Neural-network predictions for materials that may not exist

AlSb0.9375As0.0625/In0.3125Al0.625Ga0.0625Sb heterostructure on GaSb(110) by ML-HSE06 + spin-orbit coupling (remark: this method failed a lab check) -> barrier height for holes going from AlAs0.0625Sb0.9375 to In0.3125Al0.625Ga0.0625Sb -0.34 eV
InAs/Cd0.25Zn0.75Se heterostructure on In0.25Al0.75Sb(001) by ML-HSE06 + spin-orbit coupling (remark: this method failed a lab check) -> barrier height for holes going from InAs to Zn0.75Cd0.25Se 0.51 eV
Ge0.875Si0.125/Ge heterostructure on GaP0.9375Sb0.0625(001) by ML-HSE06 + spin-orbit coupling (remark: this method failed a lab check) -> barrier height for holes going from Si0.125Ge0.875 to Ge -0.14 eV
Ge0.4375Si0.5625/Sn0.0625Si0.9375 heterostructure on Si(110) by ML-HSE06 + spin-orbit coupling (remark: this method failed a lab check) -> barrier height for holes going from Si0.5625Ge0.4375 to Si0.9375Sn0.0625 0.19 eV